# Properties predicted by machine learning for possibly hypothetical materials (not simulated directly)

| Compound | Symmetry | Functional | Predicted bandgap [eV] |
|---|---|---|---|
| Mg₃Pd₂Au₂ | C2/m | ML-DFT (r2SCAN) | 0.00 |
| LaCuAsS | P2₁/c | ML-DFT (r2SCAN) | 0.00 |